Values estimated by a neural network for known or invented materials (not first-principles results).

compound  theory  remark  unrelaxed work of separation [J/m²]
TlPt on ZrO<sub>2</sub>  ML-DFT (r2SCAN)  a learned potential made the glass  0.37